# A fitted model's guesses

ML-r²SCAN gives tetragonal Sn5As3PS (space group P4mm, No. 99) a total DOS at the Fermi energy calculated with SOC of 0.329 per eV per atom.

ML-HSE predicts that triclinic TaSbO5 (space group P-1, No. 2) has a birefringence of 0.112.

ML-HSE gives CsErCaI6 (space group P312) (remark: 4f levels left out) an estimated Eg^dir of 4.67 eV.

ML-r²SCAN predicts that orthorhombic HfAgKF6 (space group Cmm2, No. 35) has an electron DOS mass mde of 0.68 m_0.